Machine-learning estimates, not calculations

According to ML-HSE06, Si on N's site next to Y on Ga's site in wurtzite GaN in P63mc (remark: shallow levels aren't counted) has a transition level ε(+3/+2) measured from the VBM of 0.67 eV.
At the ML-HSE06 level, a nearest-neighbor Li_i–Li_i pair in Si (remark: shallow levels aren't counted) shows a transition level ε(+2/0) measured from the VBM of 0.96 eV.
According to estimated HSE06, a nearest-neighbor Ag_Zn–P_Zn pair in ZnO (remark: shallow levels aren't counted) has a transition level ε(+3/+2) measured from the VBM of 0 eV.
According to ML-predicted HSE06, a nearest-neighbor N_O–Sb_Sr pair in tetragonal SrTiO3 (remark: shallow levels aren't counted) has a transition level ε(+8/+7) measured from the VBM of 0.9 eV.